Estimates for ideal, clean interfaces

Compound & Theory & Remark & Work per unit area to separate the interface into two free surfaces [J m-2] \\
\hline
I4/mmm NbGa3(001) on I41md NbP(001) & ML-r2SCAN+rVV10 & - & 3.88 \\
Ta2GaC (0001) on top of Pt3Ge (101) & ML-r2SCAN+rVV10 & - & 5.35 \\
Mg (10-11) on top of Bi2Al4O9 (100) & ML-r2SCAN+rVV10 & this method failed a lab check: work of separation & 1.17 \\
CaP (10-10) on top of RbErO2 (10-14) & ML-r2SCAN+rVV10 & - & 0.92 \\
NiSb (10-11) on top of PtGeSe (010) & ML-r2SCAN+rVV10 & this method failed a lab check: work of separation & 1.45 \\
AlGaAs2 (112) [zincblende (110)] on top of Cu3TaSe4 (110) & ML-r2SCAN+rVV10 & - & 0.84 \\
LiAlSi (110) on top of Rb2Te (110) & ML-r2SCAN+rVV10 & - & 0.49 \\
SrSnO3 (010) on top of PbS (100) & ML-r2SCAN+rVV10 & - & 1.8 \\